These calculated values have been blurred a little, so none is exact.

This section concerns the yttrium-titanium pair (YZr–TiHf) in HfZrO4 (Pc, No. 7, ordered alloy phase), whose pair binding energy (energy released on pairing) for (Ti_Hf–Y_Zr)^3- formed from Ti_Hf^2- + Y_Zr^- in approximate hybrid DFT (HSE06) is -0.17 eV.
System: the hafnium-gallium pair (HfSi–GaSi) in α-quartz SiO2 (P3221, No. 154) (remark: Ga_Si–Hf_Si(-1) is lower with its parts further apart); functional: approximate hybrid DFT (HSE06); pair binding energy (energy released on pairing) for EF at midgap: about -0.36 eV.
Method: approximate hybrid DFT (HSE06); property: pair binding energy (energy released on pairing) for EF at the CBM; structure: the lithium-boron pair (LiMg–BMg) in MgO (remark: some electrons of B_Mg(-2) may be the host's own); value: about -0.19 eV.
For the pair binding energy (energy released on pairing) for EF at midgap of the vacancy-phosphorus pair (VSi–PSi) in beta-Si3N4 (P63/m, No. 176) (remark: P_Si–v_Si can rearrange into a lower defect; v_Si can rearrange into a lower defect), approximate hybrid DFT (HSE06) yields about 1.9 eV.
With the approximate DFT (r2SCAN) functional, the pair binding energy (energy released on pairing) for (Mg_Si–Ti_Si)^0 formed from Mg_Si^0 + Ti_Si^0 for Mg on Si's site next to Ti on Si's site in 4H-SiC (P63mc) works out to -0.08 eV.
For the germanium-aluminum pair (GeSi–AlSi) in 4H-SiC, the pair binding energy (energy released on pairing) for (Al_Si–Ge_Si)^- formed from Al_Si^- + Ge_Si^0 expected from approximate DFT (r2SCAN) is about -0.36 eV.
